Machine-learning estimates, not calculations

We ran surrogate HSE06 on a N atom occupying an O site beside La substituting for Mg in periclase (MgO) (remark: shallow levels aren't counted) and found that its energy of the +4/+2 transition above the valence band top is 0.04 eV.
When interstitial Cr beside Hf in place of one B atom in bulk hexagonal BN is calculated with ML-estimated HSE06 (remark: shallow levels aren't counted), the ε(+2/+1) above the valence band maximum is 2.09 eV.
We ran ML-HSE06 on a nearest-neighbor pair of Zn in place of one Si atom and Cd on the Si site in α-quartz SiO2 (remark: shallow levels aren't counted) and found that its transition level above valence band (+1/0) is 0.55 eV.
When C on Al's site next to interstitial C in alpha-Al2O3 is calculated with estimated HSE06 (remark: shallow levels aren't counted), the ε(+3/+2) − E_V is 2.63 eV.
We ran ML-estimated HSE06 on Zn at a site normally held by Y and a single Zn atom replacing Y on neighbouring sites in cubic Y2O3 (Ia-3) (remark: shallow levels aren't counted) and found that its position of the +1/0 level above the VBM is 0.88 eV.
We ran surrogate HSE06 on Cl on Si's site next to Sc on Si's site in 4H-SiC (remark: shallow levels aren't counted) and found that its ε(+2/+1) referenced to the valence band edge is 1.23 eV.
When a complex of an extra O atom between lattice sites and the I-on-O substitution at nearest-neighbour separation in monoclinic HfO2 is calculated with estimated HSE06 (remark: shallow levels aren't counted), the transition level for +5/+3 relative to the VBM is 0.36 eV.
When the C_Si-P_Si pair in diamond cubic Si is calculated with ML-estimated HSE06 (remark: shallow levels aren't counted), the +1/0 ionization level above the VBM is 0.66 eV.
We ran ML-estimated HSE06 on the Sb_In-Se_P complex in zinc-blende InP (remark: shallow levels aren't counted) and found that its +1/0 level relative to the VBM is 1.29 eV.
When Ti on Si's site next to interstitial Fe in ZrSiO4 (I41/amd) is calculated with ML-predicted HSE06 (remark: shallow levels aren't counted), the transition level above valence band (+1/0) is 4.06 eV.
We ran ML-estimated HSE06 on the C_Al-N_i pair in wurtzite AlN (remark: shallow levels aren't counted) and found that its ε(+3/+2) above the valence band maximum is 0.45 eV.
We ran surrogate HSE06 on Ga on the O sublattice directly beside Ag substituting for Sc in bixbyite Sc2O3 (remark: shallow levels aren't counted) and found that its -2/-3 ionization level above the VBM is 4.28 eV.
We ran ML-estimated HSE06 on N at a P site next to Re at a Ga site in zinc-blende GaP (remark: shallow levels aren't counted) and found that its ε(0/-1) above the valence band maximum is 1.81 eV.
When one N atom in place of a host Ge atom immediately neighbouring one Be atom in an interstitial position in zinc-blende SiGe (an ordered alloy) is calculated with ML-predicted HSE06 (remark: shallow levels aren't counted), the transition level above valence band (+1/0) is 0.67 eV.
When Be on Si's site next to Nb on Si's site in hafnon (HfSiO4) is calculated with ML-predicted HSE06 (remark: shallow levels aren't counted), the location of ε(-1/-2) above the valence band edge is 5.36 eV.
When the Ba-on-Zn substitution next to S substituting for O in B4 ZnO is calculated with surrogate HSE06 (remark: shallow levels aren't counted), the E(+4/+2) − E_VBM is 0.39 eV.